## AsNiO3 [P63/mmc], (11-20) facet, from the bulk band edges
ML-r2SCAN+U results
CBM depth below vacuum: 3.97 eV

## TiSi3Ge2O11 [P3m1], (0001) facet, from the bulk band edges
ML-r2SCAN meta-GGA results
CBM depth below vacuum: 4.16 eV

## WScN3 [P21/m], (001) facet, from the bulk band edges
ML-HSE06 hybrid DFT results
CBM depth below vacuum: 4.21 eV

## Li3KSiO4 [I4/m], (110) facet, from the bulk band edges
ML-HSE06 hybrid DFT results
CBM depth below vacuum: -1.27 eV

## CuFeO5Se [C2/m], (110) facet, from the bulk band edges
ML-r2SCAN+U results
CBM depth below vacuum: 5.83 eV

## LuBO2 [P63/mmc], (10-11) facet, from the bulk band edges
ML-r2SCAN meta-GGA results
CBM depth below vacuum: 1.91 eV

## Ra3Sc2O5F2 [I4/mmm], (001) surface, from the bulk band edges
ML-HSE06 hybrid DFT results
CBM depth below vacuum: -0.82 eV

## TaPbO3F [P21/c], (11-1) facet, from the bulk band edges
ML-HSE06 hybrid DFT results
CBM depth below vacuum: 2.69 eV

## Bi2BaO4 [C2/c], (110) facet, from the bulk band edges
ML-r2SCAN meta-GGA results
CBM depth below vacuum: 1.76 eV

## Ir2ZnSr2O7 [P-421m], (110) facet, from the bulk band edges
ML-r2SCAN meta-GGA results
CBM depth below vacuum: 3.99 eV

## GaAcO3 [Pnma], (100) facet, from the bulk band edges
ML-r2SCAN meta-GGA results
CBM depth below vacuum: 2.38 eV

## ThSe2O8 [C2/m], (010) facet, from the bulk band edges
ML-HSE06 hybrid DFT results
CBM depth below vacuum: 4.01 eV

## GaZn2CuTe4 [I-42m], (110) facet, from the bulk band edges
ML-r2SCAN meta-GGA results
CBM depth below vacuum: 3.87 eV

## HfGeSe3 [R-3], (02-21) facet, from the bulk band edges
ML-HSE06 hybrid DFT results
CBM depth below vacuum: 4.26 eV

## hexagonal antiperovskite BiBa3N, (10-11) facet, from the bulk band edges
ML-r2SCAN+rVV10 results
CBM depth below vacuum: 1.34 eV

## CdDyKTe3 [Cmcm], (010) facet, from the bulk band edges
ML-r2SCAN+rVV10 results
remark: 4f levels left out
CBM depth below vacuum: 1.56 eV

## Ga2PbO4 [Ama2], (010) facet, from the bulk band edges
ML-HSE06 hybrid DFT results
CBM depth below vacuum: 2.47 eV

## Rh2CaSe4 [Pnma], (001) facet, from the bulk band edges
ML-HSE06 hybrid DFT results
CBM depth below vacuum: 4.38 eV

## MnSbO4F [P-1], (10-1) facet, from the bulk band edges
ML-HSE06 hybrid DFT results
CBM depth below vacuum: 6.77 eV

## Cu3Sr2O4F2 [I4/mmm], (110) facet, from the bulk band edges
ML-HSE06 hybrid DFT results
CBM depth below vacuum: 2.97 eV

## Mg3P2 [R-3c], (0001) surface, from the bulk band edges
ML-r2SCAN meta-GGA results
CBM depth below vacuum: 2.82 eV

## SrBaAs2 [P-6m2], (10-10) facet, from the bulk band edges
ML-HSE06 hybrid DFT results
CBM depth below vacuum: 2.14 eV

## RbGaCr2O8 [C2/m], (100) surface, from the bulk band edges
ML-HSE06 hybrid DFT results
CBM depth below vacuum: 5.64 eV

## Cd2Al2Te5 [P-3m1], (10-12) surface, from the bulk band edges
ML-HSE06 hybrid DFT results
CBM depth below vacuum: 4.14 eV

## Y4Ge3S12 [R3c], (10-10) facet, from the bulk band edges
ML-r2SCAN meta-GGA results
CBM depth below vacuum: 4.01 eV

## LiYS2 [P21/c], (102) facet, from the bulk band edges
ML-HSE06 hybrid DFT results
CBM depth below vacuum: 2.96 eV

## GaNd3S6 [Cmc21], (130) facet, from the bulk band edges
ML-r2SCAN meta-GGA results
remark: 4f levels left out
CBM depth below vacuum: 3.32 eV

## Ni4Nb3Mg2Y3N12 [Pmn21], (230) facet, from the bulk band edges
ML-HSE06 hybrid DFT results
CBM depth below vacuum: 2.94 eV

## SnPrRbO4 [P4/nmm], (001) facet, from the bulk band edges
ML-r2SCAN meta-GGA results
remark: 4f levels left out
CBM depth below vacuum: 0.56 eV

## Sr2SbF [Cmce], (021) facet, from the bulk band edges
ML-r2SCAN+rVV10 results
CBM depth below vacuum: 1.87 eV

## Sb2Te2S [R-3m], (0001) surface, from the bulk band edges
ML-HSE06 hybrid DFT results
CBM depth below vacuum: 4.27 eV

## CuPO3 [P212121], (001) facet, from the bulk band edges
ML-r2SCAN+rVV10 results
CBM depth below vacuum: 3.71 eV